Surrogate-model predictions

* rutile SnO2, Cl_O-Si_O complex: ML-predicted HSE06 (remark: shallow levels aren't counted) +3/+1 charge-state transition energy above the VBM 1.89 eV
* anatase TiO2 (I41/amd), Nb substituting for Ti immediately neighbouring one Be atom in place of a host Ti atom: surrogate HSE06 (remark: shallow levels aren't counted) +1/-1 ionization level above the VBM 1.13 eV
* θ-Al2O3, one Si atom in place of a host Al atom with Mo at a site normally held by Al as its nearest neighbour: ML-predicted HSE06 (remark: shallow levels aren't counted) +1/0 thermodynamic level (from VBM) 5.16 eV
* SiGe, ordered as zinc blende (the real alloy is random), substitutional Pt on the Si site directly beside the Sn-on-Ge substitution: ML-estimated HSE06 (remark: shallow levels aren't counted) +1/0 ionization level above the VBM 0.12 eV
* o-HfO2 (Pca21), C replacing a Hf atom paired with a Lu_Hf substitution: ML-estimated HSE06 (remark: shallow levels aren't counted) transition level for -3/-5 relative to the VBM 5.2 eV
* ZB GaAs, nearest-neighbour pair of an interstitial Na atom and Sn occupying one Ga site: ML-predicted HSE06 (remark: shallow levels aren't counted) +2/0 thermodynamic level (from VBM) 1.21 eV
* tetragonal SrTiO3, Mo on the Sr sublattice next to substitutional La on the Sr site: ML-HSE06 (remark: shallow levels aren't counted) +3/+2 thermodynamic level (from VBM) 2.45 eV
* bixbyite Sc2O3, one H atom in an interstitial position next to one Ni atom in an interstitial position: surrogate HSE06 (remark: shallow levels aren't counted) position of the +3/+2 level above the VBM 2.05 eV
* wurtzite GaN, first-neighbour pair formed by Ag at a site normally held by Ga and Si occupying one N site: ML-estimated HSE06 (remark: shallow levels aren't counted) -1/-2 level relative to the VBM 2.17 eV
* wurtzite AlN (P63mc), complex of Ga at an Al site and a Co atom at an interstitial site: surrogate HSE06 (remark: shallow levels aren't counted) location of ε(+1/0) above the valence band edge 4.48 eV
* quartz (SiO2) (P3221), K in an interstitial position adjacent to vanadium in an interstitial position: ML-estimated HSE06 (remark: shallow levels aren't counted) trap level E_t − E_v (+3/+2) 2.66 eV
* quartz-type GeO2, Ag on Ge's site next to Al on Ge's site: ML-predicted HSE06 (remark: shallow levels aren't counted) thermodynamic -3/-4 level above the valence band 4.55 eV
* 4H-SiC, Cl on Si's site next to S on C's site: estimated HSE06 (remark: shallow levels aren't counted) E(+3/+2) − E_VBM 0.92 eV
* orthorhombic Si2N2O, Zn_Si-H_i complex: ML-predicted HSE06 (remark: shallow levels aren't counted) ε(-1/-3) referenced to the valence band edge 5.61 eV
* InGaZnO4 (P2/m), La on the In sublattice paired with Mn occupying one Zn site at nearest-neighbour distance, an ordered alloy: estimated HSE06 (remark: shallow levels aren't counted) ε(+2/+1) referenced to the valence band edge 0.45 eV
* cubic BAs, Se on As's site next to a vacancy of B: ML-HSE06 (remark: shallow levels aren't counted) -1/-2 charge-state transition energy above the VBM 1.15 eV
* cubic BN, 1NN complex of the Lu-on-B substitution with C substituting for N: surrogate HSE06 (remark: shallow levels aren't counted) thermodynamic +1/0 level above the valence band 1.32 eV
* β-Si3N4 (P63/m), niobium atom occupying a silicon site beside a C_N substitution: ML-HSE06 (remark: shallow levels aren't counted) -1/-2 ionization level above the VBM 5.02 eV
* β-Ga2O3, substitutional molybdenum on the gallium sublattice paired with substitutional zinc on the gallium sublattice: surrogate HSE06 (remark: shallow levels aren't counted) transition level above valence band (0/-1) 3.6 eV
* c-Si, C_Si-K_i complex: estimated HSE06 (remark: shallow levels aren't counted) position of the +1/-1 level above the VBM 1.1 eV